Estimates for ideal, clean interfaces

I4/mmm ZrH2(101) on Pnma NiSi(011)
functional: estimated r2SCAN+rVV10
interface separation energy: 2.4 J m-2

Ti3SiC2(0001)/Zr2InN(0001)
functional: estimated r2SCAN+rVV10
interface separation energy: 4.5 J m-2

Pm-3n Cr3Si(111) on P3221 SiO2(10-10)
functional: estimated r2SCAN+rVV10
remark: this method failed a lab check: work of separation
interface separation energy: 3 J m-2

Fm-3m Cu(100) on Fd-3m ScNi2(111)
functional: estimated r2SCAN+rVV10
interface separation energy: 3.8 J m-2

TaBO4(100)/KCuO2(110)
functional: estimated r2SCAN+rVV10
interface separation energy: 0.5 J m-2

In(101) on Co-ended CoSi(111) (FeSi structure)
functional: estimated r2SCAN+rVV10
remark: this method has passed no lab check, and failed one on pairs that react
work of interfacial separation per unit area: 2 J m-2

HgIn(10-14)/tetragonal MoO2(100)
functional: estimated r2SCAN+rVV10
interface separation energy: 0.8 J m-2

TlAgTe(001)/HfS2(0001)
functional: estimated r2SCAN+rVV10
interface separation energy: 0.3 J m-2